ML estimates for materials that may not exist (not calculations):

AsB3Ba3Mg3O13 (Cc) by ML-r2SCAN + spin-orbit coupling => valence-band spin-splitting energy 0.12 meV
BFKPS4 (Cc) by ML-r2SCAN + spin-orbit coupling => valence-band spin-splitting energy 0.12 meV
Al(C4O4)(OH)·3H2O (P-1) by ML-r2SCAN + spin-orbit coupling => valence-band spin-splitting energy 0.00 meV
Ru4SeS7 (Pm) by ML-r2SCAN + spin-orbit coupling => valence-band spin-splitting energy 5.93 meV
Cu3S3Y (P-31m) by ML-r2SCAN + spin-orbit coupling => valence-band spin-splitting energy 0.00 meV
CaMgMo6S8 (P1) by ML-r2SCAN + spin-orbit coupling => valence-band spin-splitting energy 2.62 meV
BrHSeZr (R3m) by ML-r2SCAN + spin-orbit coupling => valence-band spin-splitting energy 100.65 meV
Al6CrN21Si9Y (P1) by ML-r2SCAN + spin-orbit coupling => valence-band spin-splitting energy 0.40 meV
S5SbSc2 (Imm2) by ML-r2SCAN + spin-orbit coupling => valence-band spin-splitting energy 3.34 meV
Ba2MgWN4 (Pmmn) by ML-r2SCAN + spin-orbit coupling => valence-band spin-splitting energy 0.00 meV
potassium selenide (K2Se) (Pnma) by ML-r2SCAN + spin-orbit coupling => valence-band spin-splitting energy 0.00 meV
GaInSe2Te2 (P1) by ML-r2SCAN + spin-orbit coupling => valence-band spin-splitting energy 68.13 meV